# Surrogate-model predictions for known or invented materials (not calculations)

Task: estimate the ML-r2SCAN result for Cs4ZrF10 in I4/m.
Answer: effective mass (holes) 17 m₀

Task: estimate the ML-r2SCAN result for KTP-type RbTiO5P.
Answer: effective mass (holes) 7 m₀

Q: What does ML-r2SCAN+rVV10 give for Ca8Te4Se3S in R-3m?
A: The effective mass (holes) is 0.6 m₀.

Task: estimate the ML-r2SCAN result for Cu3LuBa2O6 in Pnma.
Answer: effective mass (holes) 4 m₀

Task: estimate the ML-r2SCAN result for Na3Cs2H5 in C2.
Answer: effective mass (holes) 2.6 m₀

Q: What does ML-r2SCAN+U+rVV10 give for Ge4H12Sn2N2O8P2 in P-1?
A: The effective mass (holes) is 2.0 m₀.

Task: estimate the ML-r2SCAN+U+rVV10 result for MnRbKCl6 in P-1.
Answer: effective mass (holes) 5 m₀

Task: estimate the ML-r2SCAN+rVV10 result for C11H17CdCl2N3 in P-1.
Answer: effective mass (holes) 6 m₀

Q: What does ML-r2SCAN+rVV10 give for ThK2Cl6 in Pbcn?
A: The effective mass (holes) is 8 m₀.

Task: estimate the ML-r2SCAN+rVV10 result for AsPTe3 in Ima2.
Answer: effective mass (holes) 0.6 m₀

Task: estimate the ML-r2SCAN result for Al4RaS8 in P-62m.
Answer: effective mass (holes) 2.0 m₀

Q: What does ML-r2SCAN+U give for CdSn2V3(AsO4)6 in P1?
A: The effective mass (holes) is 20 m₀.

Q: What does ML-r2SCAN, averaged at 300 K, over all directions give for GeZn4O5 in I-4?
A: The average hole effective mass is 1.5 m₀.

Q: What does ML-r2SCAN+rVV10 give for HgRb2K2Cl6 in C2/m?
A: The effective mass (holes) is 8 m₀.

Q: What does ML-r2SCAN+U+rVV10 give for Ti2I3Cl3 in Pm?
A: The effective mass (holes) is 3.0 m₀.

Task: estimate the ML-r2SCAN result for K2N2O5 in P2_1/m.
Answer: effective mass (holes) 9 m₀